Output of a DFT surrogate for real and hypothetical materials (not simulated directly):

## ZnMnS₂ (No. 33)
ML-r²SCAN+U and HSE06 results
maximum longitudinal piezoelectric stress coefficient: 0.24 C/m2

## ZrTiSnO₆ (No. 102)
ML-r2SCAN results
maximum longitudinal piezoelectric stress coefficient: 0.62 C/m2